Estimates, from a fitted model

Columns: ML-estimated Poisson's ratio ν; ML-estimated average atomic volume [Å³]; ML-estimated highest phonon frequency ω_max [cm⁻¹]; ML-estimated thermal conductivity λ [W/(m K)]
Pt₀.₄Rh₀.₆, 0.30, 14.29, 225, 105
Lu₀.₇Nb₀.₃C₀.₈₇, 0.21, 14.08, 688, 16.6
Mg₂O, 0.25, 12.89, 421, 59
K2Ca(SeO4)2, 0.27, 15.52, 912, 1.47
TaTi2, 0.39, 17.63, 274, 13.3
MnNb0.6Co1.4 (Fd-3m), 0.29, 12.89, 325, 17.4
Ti₃Si₀.₇Ge₀.₃C₂, 0.20, 12.06, 680, 34.0
Zr₀.₆Hf₀.₄C₀.₉₆, 0.18, 13.01, 573, 32.9
ZrHfCN, 0.20, 12.22, 622, 51
Ca₃Al₂Si₃, 0.21, 23.2, 419, 6.2
YAs₂, 0.25, 21.8, 237, 5.3
VZnPd, 0.32, 14.20, 258, 25.6
MgSb (Pbca, #61), 0.27, 27.2, 247, 2.86
Zr₀.₄₁₄Fe₀.₅₈₈Co₁.₈₉₈Ni₀.₁, 0.31, 12.68, 309, 19.4
Sm2Hf2O7, 0.27, 13.51, 768, 1.96
C₁₇H₁₄N₂O (P1̄, #2), 0.32, 9.65, 3250, 4.00
Ga₀.₇₇₆Pb₀.₀₂₄Ni₆.₃₂W₀.₈₈, 0.32, 11.54, 282, 19.9
GeW₂, 0.32, 15.08, 298, 10.1
Ta₀.₉₆₅₃Nb₀.₀₁₉₇S₂, 0.24, 19.47, 401, 12.6
CrAlCu2, 0.31, 13.09, 290, 39.8
KSmMnO3, 0.28, 15.26, 533, 2.29
Ca₃GeB₄H₂O₁₂, 0.29, 10.42, 2059, 2.20
Hf₄ZrCO₄, 0.27, 12.70, 657, 14.6
TiMgNi₂P₂, 0.27, 13.16, 412, 3.27